Compound  Symmetry  System  Functional  Remark  Result
double-layer Sr2CoO2Br2  -  -  ML-r2SCAN+rVV10  this method failed a lab check  ideal work of separation 0.33 J/m2
(001)-oriented Ir6Pt2Ga8ICl2 surface  P-1, triclinic  -  ML-DFT-r2SCAN  -  work function 5.5 eV
K9Sm3Ge12O32F2  P-1, triclinic  -  ML-DFT-r2SCAN  -  CBM effective mass 0.5 mₑ
amorphous NbC (atomic ratio Nb:C = 10:90, 3.235 g/cm3)  -  -  ML-r2SCAN+rVV10  a learned potential made the glass  formation energy 0.6 eV per atom
(112)-oriented Ag2Bi2Te3O surface  Pnma, orthorhombic  from the bulk band edges  ML-r2SCAN+rVV10  -  E_vac − E_VBM 4.8 eV
double-layer HfCl2  -  -  ML-r2SCAN+rVV10  this method failed a lab check  ideal work of separation 0.26 J/m2
crystalline V deposited on HfSiO4  -  -  ML-DFT-r2SCAN  a learned potential made the glass  unrelaxed interfacial separation energy per unit area 2.8 J/m2
(111)-oriented Mg10Al13Ag2 surface  C2/m, monoclinic  -  ML-DFT-r2SCAN  -  surface energy 0.8 J/m2
Al0.375Ga0.625As/Si0.8125Ge0.1875, (001) orientation, at the in-plane lattice constant of Si0.875Sn0.125  -  -  ML-HSE06 with spin–orbit coupling  this method failed a lab check  CBM of Si0.8125Ge0.1875 relative to Al0.375Ga0.625As -0.7 eV
Ca2HfSiO6  P2_1/c, monoclinic  Cr-on-Hf substitution, at the defect's most favorable μ limit  ML-r2SCAN with HSE06 band edges  further charges may be stable  formation energy with the Fermi level at midgap -0.1 eV
Mo5Pb4  I4/mmm, tetragonal  neutral Mo vacancy, molybdenum-rich environment  ML-DFT-r2SCAN  -  E_form 0.9 eV
GeV2S4  P-3m1, trigonal  -  ML-r2SCAN+U+rVV10  -  modulus of rigidity 32 GPa
TaAl3/Si (110) interface, with Cl segregated at the interface  -  -  ML-DFT-r2SCAN  -  interfacial energy 1.0 J/m2
GeSb4O7  P21/m  -  ML-r2SCAN and r2SCAN+rVV10  -  static k value 14
ordered Si0.75Ge0.25Ni3O5  Pnma, orthorhombic  -  ML-r2SCAN+U  -  CBM effective mass 3 mₑ
(001)-oriented LiLa2Ti2AgGe2O12 surface  P-1, triclinic  -  ML-DFT-r2SCAN  -  surface energy 0.7 J/m2